Rough figures, taken from calculations and perturbed at random

Formula	Space group	System	Theory	Remark	Result
wurtzite GaN	P63mc	Zn on Ga's site next to interstitial F	approximate HSE06	Zn_Ga–F_i(+1) can rearrange into a lower defect; Zn_Ga–F_i can rearrange into a lower defect	trap level E_t − E_v (+/0) 0.11 eV
monoclinic HfO2	P21/c	Si on Hf's site next to Y on Hf's site	approximate HSE06	the host may rearrange around Si_Hf–Y_Hf(+1)	trap level E_t − E_v (+/0) 0.74 eV
θ-Al₂O₃	-	Pt diffusing interstitially, doubly positive	approximate HSE06	-	E_mig along [0 1 0] 1.13 eV
hexagonal BN	-	O on the N site complexed with O on the N site	approximate HSE06	the host may rearrange around O_N–O_N(-2)	trap level E_t − E_v (-/2-) 5.39 eV